{"formula": "Ni(001)–rock salt-type NaCl(110) interface", "xc": "ML-r2SCAN+rVV10 with HSE06 band edges", "electron Schottky barrier [eV]": 2.27}
{"formula": "Na(110) on ZrSiO4(100) (zircon structure)", "xc": "ML-r2SCAN+rVV10 with HSE06 band edges", "electron Schottky barrier [eV]": 1.06}
{"formula": "Pd(001)–wurtzite-type ZnO(10−10) interface", "xc": "ML-r2SCAN+rVV10 with HSE06 band edges", "electron Schottky barrier [eV]": 0.63}
{"formula": "Ir(001)–orthorhombic perovskite-type SrHfO3(001) interface", "xc": "ML-r2SCAN+rVV10 with HSE06 band edges", "electron Schottky barrier [eV]": 2.54}
{"formula": "NiAl(110)–zircon-type YPO4(100) interface", "xc": "ML-r2SCAN+rVV10 with HSE06 band edges", "electron Schottky barrier [eV]": 3.42}
{"formula": "Mo(110)–rutile-type ZnF2(100) interface", "xc": "ML-r2SCAN+rVV10 with HSE06 band edges", "electron Schottky barrier [eV]": 1.54}
{"formula": "In(101)–spinel-type MgGa2O4(001) interface", "xc": "ML-r2SCAN+rVV10 with HSE06 band edges", "electron Schottky barrier [eV]": 1.15}
{"formula": "Sn(100)–ZrO2(111) (baddeleyite type) interface", "xc": "ML-r2SCAN+rVV10 with HSE06 band edges", "electron Schottky barrier [eV]": 1.23}